Machine-learning estimates, not calculations

| formula | theory | remark | result |
|---|---|---|---|
| Pm-3m YMg(110) on Pm-3m MgPd(110) | ML-predicted r²SCAN+rVV10 | - | ideal work of separation (W_sep) 2.26 J/m^2 |
| Fm-3m Cu(110) on P6_3/mmc Cd(10-11) | ML-predicted r²SCAN+rVV10 | - | ideal work of separation (W_sep) 2.41 J/m^2 |
| Y(0001) on top of CoSi(110) | ML-predicted r²SCAN+rVV10 | this method has passed no lab check, and failed one on pairs that react | separation work 3.51 J/m^2 |
| P6_3/mmc La(0001) on P-3m1 SnS2(0001) | ML-predicted r²SCAN+rVV10 | this method failed a lab check: work of separation | ideal work of separation (W_sep) 2.98 J/m^2 |
| CuZn(110) on top of 4H-structured SiC(10−10) | ML-predicted r²SCAN+rVV10 | this method failed its lab check | separation work 2.6 J/m^2 |
| P-3m1 Co2AlSi2(11-20) on Fm-3m ZrN(100) | ML-predicted r²SCAN+rVV10 | - | ideal work of separation (W_sep) 2.29 J/m^2 |
| Fm-3m NiSi2(110) on R-3c PrAlO3(10-14) | ML-predicted r²SCAN+rVV10 | this method failed a lab check: work of separation | ideal work of separation (W_sep) 1.24 J/m^2 |
| Fm-3m Al(111) on P4/mmm FePt(001) | ML-predicted r²SCAN+rVV10 | - | ideal work of separation (W_sep) 4.56 J/m^2 |
| Pm-3n Cr3Si(110) on Fm-3m ErSb(100) | ML-predicted r²SCAN+rVV10 | - | ideal work of separation (W_sep) 2.84 J/m^2 |
| P4_2/mnm GeO2(100) on Pn-3m Cu2O(110) | ML-predicted r²SCAN+rVV10 | - | ideal work of separation (W_sep) 1.05 J/m^2 |
| P6_3/mmc Hf(10-10) on Pnna BiTaO4(110) | ML-predicted r²SCAN+rVV10 | this method failed a lab check: work of separation | ideal work of separation (W_sep) 3.78 J/m^2 |
| P6/mmm SrAg5(0001) on Pm-3m NbO(100) | ML-predicted r²SCAN+rVV10 | - | ideal work of separation (W_sep) 2.19 J/m^2 |
| Pnma BiF3(010) on P4/nmm BaHBr(001) | ML-predicted r²SCAN+rVV10 | - | ideal work of separation (W_sep) 0.45 J/m^2 |
| C2/m TiO(20-1) on Fm-3m LiI(100) | ML-predicted r²SCAN+rVV10 | this method failed a lab check: work of separation | ideal work of separation (W_sep) 0.57 J/m^2 |
| P-43m Cu3TaSe4(110) on Cmc2_1 Sr2Nb2O7(010) | ML-predicted r²SCAN+rVV10 | - | ideal work of separation (W_sep) 0.65 J/m^2 |
| P4_2/mmc PtS(101) on R-3c LaAlO3(01-12) | ML-predicted r²SCAN+rVV10 | - | ideal work of separation (W_sep) 0.88 J/m^2 |
| P6_3/mmc PtSn(10-10) on Fm-3m Li2S(110) | ML-predicted r²SCAN+rVV10 | this method failed a lab check: work of separation | ideal work of separation (W_sep) 0.89 J/m^2 |
| P6_3/mmc Nb4AlC3(0001) on P-62m Pd2Si(11-21) | ML-predicted r²SCAN+rVV10 | - | ideal work of separation (W_sep) 3.95 J/m^2 |
| P4/nmm CuMnAs(100) on Fm-3m KF(100) | ML-predicted r²SCAN+rVV10 | this method failed a lab check: work of separation | ideal work of separation (W_sep) 0.51 J/m^2 |
| P6/mmm YCo5(0001) on Fm-3m Ca(111) | ML-predicted r²SCAN+rVV10 | - | ideal work of separation (W_sep) 2.73 J/m^2 |
| P4/mmm TiAlN2(001) [rock salt (100)] on Cmcm Sr3Sn2O7(100) | ML-predicted r²SCAN+rVV10 | this method failed a lab check: work of separation | ideal work of separation (W_sep) 1.9 J/m^2 |
| P4_2/mnm TaO2(100) on P-6m2 MoP(10-11) | ML-predicted r²SCAN+rVV10 | - | ideal work of separation (W_sep) 1.79 J/m^2 |
| Pm-3m Ti3InN(100) on R-3m KYS2(10-14) | ML-predicted r²SCAN+rVV10 | this method failed a lab check: work of separation | ideal work of separation (W_sep) 1.29 J/m^2 |
| Pm-3m ScPt3(100) on Fm-3m Rh(100) | ML-predicted r²SCAN+rVV10 | - | ideal work of separation (W_sep) 4.49 J/m^2 |
| P-31m Ta2N(10-10) on P6_3/mmc Nb2AlC(0001) | ML-predicted r²SCAN+rVV10 | - | ideal work of separation (W_sep) 4.52 J/m^2 |
| R-3c TeO3(0001) on P42/mnm MnF2(100) | ML-predicted r²SCAN+rVV10 | - | ideal work of separation (W_sep) 0.91 J/m^2 |
| P2_1/m HfTe3(001) on P6_3/mmc Hf2S(0001) | ML-predicted r²SCAN+rVV10 | - | ideal work of separation (W_sep) 2.53 J/m^2 |
| Pnma Ni3B(001) on Pmn2_1 WTe2(001) | ML-predicted r²SCAN+rVV10 | - | ideal work of separation (W_sep) 1.38 J/m^2 |
| R-3m Bi(0001) on I4/mmm Gd2BiO2(001) | ML-predicted r²SCAN+rVV10 | - | ideal work of separation (W_sep) 1.37 J/m^2 |
| P-4m2 Si3Ge(110) [diamond structure (100)] on R-3c LaAlO3(01-12) | ML-predicted r²SCAN+rVV10 | - | ideal work of separation (W_sep) 2.2 J/m^2 |
| Im-3m W(100) on P4_2/mnm MgF2(100) | ML-predicted r²SCAN+rVV10 | this method failed a lab check: work of separation | ideal work of separation (W_sep) 0.9 J/m^2 |
| Pm-3m CsCl(100) on Pm-3m TlBr(100) | ML-predicted r²SCAN+rVV10 | - | ideal work of separation (W_sep) 0.6 J/m^2 |